Machine-learning estimates, not calculations

Task: estimate the surrogate HSE06 result for an extra, interstitial Li atom beside a Ta_Ca substitution in fluorite CaF2.
Answer: neutral binding energy 1.79 eV

Q: What does surrogate HSE06 give for a single Au atom replacing Si immediately neighbouring one Au atom in place of a host Si atom in diamond cubic Si?
A: The binding energy evaluated at mid-gap is 1.57 eV.

Task: estimate the ML-HSE06 result for an extra Li atom between lattice sites directly beside the Na-on-Al substitution in w-AlN.
Answer: binding energy with pair and constituents neutral 5.63 eV

Task: estimate the surrogate HSE06 result for the nearest-neighbour configuration of Li occupying one Ti site and one F atom in an interstitial position in tetragonal SrTiO3.
Answer: binding energy evaluated at the host's own trapped hole's level 0.28 eV

Q: What does ML-estimated HSE06 give for a vacancy on the nitrogen site beside scandium replacing a boron atom in cubic BN?
A: The fixed-charge binding energy for Sc_B(0) + v_N(0) → Sc_B–v_N(0) is 3.11 eV.

Task: estimate the ML-estimated HSE06 result for C on Si's site next to Fe on C's site in 4H-SiC.
Answer: complex binding energy, C_Si(0) + Fe_C(+1) → C_Si–Fe_C(+1) 2.25 eV

Task: estimate the ML-estimated HSE06 result for tellurium at an oxygen site next to a vacant oxygen site in rutile SnO2.
Answer: binding energy (positive if they attract) (Te_O(+2) + v_O(+2) → Te_O–v_O(+4)) -0.12 eV

Task: estimate the ML-estimated HSE06 result for the Cd-on-In substitution and Sc occupying one In site side by side in zinc-blende InP.
Answer: binding energy when E_F lies at the conduction band's bottom 0.01 eV

Q: What does surrogate HSE06 give for gallium at a silicon site paired with a chromium interstitial in low quartz (SiO2)?
A: The binding energy when E_F lies at mid-gap is 1.49 eV.

Q: What does surrogate HSE06 give for Ba at a site normally held by Zr with a single Mg atom replacing Zr as its nearest neighbour in monoclinic ZrO2?
A: The binding energy of the neutral pair is 1.62 eV.

Task: estimate the surrogate HSE06 result for the Ti_In substitutional defect with Si substituting for In as its nearest neighbour in bixbyite In2O3.
Answer: binding energy (positive if they attract) (between neutral defects) -0.03 eV

Task: estimate the ML-estimated HSE06 result for the nearest-neighbour configuration of the O interstitial and interstitial Cl in diamond (C).
Answer: energy gain upon Cl_i(-1) + O_i(0) → Cl_i–O_i(-1) 3.73 eV

Q: What does ML-estimated HSE06 give for the F_i defect directly beside Ti substituting for In in CuAu-I ordered InGaAs2 [P-4m2] (an ordered alloy)?
A: The stabilization energy of the pair in Ti_In(+1) + F_i(-1) → Ti_In–F_i(0) is 0.53 eV.

Task: estimate the ML-estimated HSE06 result for Li substituting for Hf paired with Si in place of one Zr atom in HfZrO4 [Pc] (an ordered alloy).
Answer: binding energy (positive if they attract) (Li_Hf(-1) + Si_Zr(0) → Li_Hf–Si_Zr(-1)) 1.08 eV

Task: estimate the ML-estimated HSE06 result for Sb at a site normally held by Zn with Ag on the Zn sublattice as its nearest neighbour in wurtzite ZnO [P63mc].
Answer: pair binding energy (Ag_Zn(-1) + Sb_Zn(+3) → Ag_Zn–Sb_Zn(+2)) 1.48 eV

Task: estimate the estimated HSE06 result for the N_O-Ti_Ge complex in α-quartz GeO2.
Answer: pair binding energy (N_O(+2) + Ti_Ge(+1) → N_O–Ti_Ge(+3)) 0.81 eV

Q: What does ML-estimated DFT-HSE06 give for Zn on Ga's site next to interstitial vanadium (V, which isn't a vacancy) in InGaZnO4 [P2/m] (an ordered alloy)?
A: The binding energy (positive if they attract) (Zn_Ga(-1) + vanadium_i(+1) → Zn_Ga–vanadium_i(0)) is 0.8 eV.

Task: estimate the ML-predicted HSE06 result for an O_As substitution paired with a Cr atom at an interstitial site in zinc-blende GaAs.
Answer: binding energy of the +1 complex 0.93 eV

Task: estimate the ML-HSE06 result for a complex of a Re_Ga substitution and a sulfur atom occupying an oxygen site in β-Ga2O3 [C2/m].
Answer: energy released by the reaction Re_Ga(+3) + S_O(+2) → Re_Ga–S_O(+5) -1.49 eV

Q: What does ML-estimated HSE06 give for Na at a site normally held by Hf and the P_O substitutional defect side by side in monoclinic HfO2 [P21/c]?
A: The pair binding energy at total charge +6 is 4.47 eV.

Task: estimate the surrogate HSE06 result for interstitial Co next to interstitial Cu in sapphire (Al2O3).
Answer: binding energy (positive if they attract) (Co_i(-1) + Cu_i(-1) → Co_i–Cu_i(-2)) 0.81 eV

Q: What does estimated HSE06 give for interstitial Cr beside an extra, interstitial C atom in germanium?
A: The binding energy of the neutral pair is 1.86 eV.

Q: What does surrogate HSE06 give for boron replacing a silicon atom paired with interstitial copper in SiGe, ordered as zinc blende (the real alloy is random)?
A: The binding energy (positive if they attract) (B_Si(-1) + Cu_i(+1) → B_Si–Cu_i(0)) is 0.55 eV.

Q: What does ML-estimated HSE06 give for the Al_Cu-Be_i pair in cuprite (Cu2O)?
A: The binding energy in the neutral charge state is -1.46 eV.